Machine-learning estimates, not calculations

With ML-predicted HSE06, we obtain for Ge occupying one W site paired with Se at an interstitial site at nearest-neighbour distance in bulk 2H-WSe2 a binding energy (positive if they attract) (Fermi level at the conduction band's bottom) of 0.14 eV.

Calculations on the first-neighbour pair formed by the F interstitial and a single Cu interstitial in monoclinic HfO2 with ML-HSE06 yield a binding energy (positive if they attract) (between neutral defects) of 4.36 eV.

With estimated HSE06, we obtain for a Ti atom occupying a Hf site beside Sb replacing a Zr atom in HfZrO4 (space group Pc) (an ordered alloy) (remark: shallow levels aren't counted) a position of the -2/-3 level above the VBM of 5.19 eV.

Calculations on a Cl_C substitution paired with a Sn_C substitution in 4H-SiC (space group P63mc) with ML-estimated HSE06 yield a binding energy of the complex formed via Cl_C(0) + Sn_C(0) → Cl_C–Sn_C(0) of 0.17 eV.

Calculations on B on Hf's site next to interstitial H in HfSiO4 (space group I41/amd) with ML-HSE06 yield a binding energy (Fermi level at the conduction band's bottom) of 0.17 eV.

Calculations on a complex of substitutional Sb on the Ge site and B on the Si sublattice at nearest-neighbour separation in zinc-blende SiGe (an ordered alloy) with ML-predicted HSE06 yield a binding energy (positive if they attract) (Fermi level at the conduction band's bottom) of 0.51 eV.

With surrogate HSE06, we obtain for F in place of one O atom next to S substituting for O in α-Al2O3 (remark: shallow levels aren't counted) a ε(+5/+3) referenced to the valence band edge of 0.21 eV.

With ML-estimated HSE06, we obtain for In substituting Zr and migrating via a Zr vacancy in the -5 charge state in ZrO2 (space group P42/nmc) (tetragonal) a diffusion barrier of 2.75 eV.

With ML-HSE06, we obtain for Mg on Ga's site next to Ti on Ga's site in wurtzite GaN (space group P63mc) an association energy for Mg_Ga(-1) + Ti_Ga(+1) → Mg_Ga–Ti_Ga(0) of 0.6 eV.

With ML-HSE06, we obtain for Fe at an Al site paired with a N atom at an interstitial site in wurtzite AlN (space group P63mc) (remark: shallow levels aren't counted) a ε(-1/-2) measured down from the conduction band edge of 1.53 eV.

Calculations on the complex formed by substitutional Bi and interstitial vanadium in diamond cubic silicon (space group No. 227) with ML-estimated hybrid DFT (HSE06) (remark: shallow levels aren't counted) yield a (+1/+2) CTL above the VBM of 0.57 eV.

Calculations on P substituting Al and migrating via a Al vacancy, q = -1 in zinc-blende AlAs with estimated r2SCAN yield an energy barrier for diffusion (excluding formation) of 2.5 eV.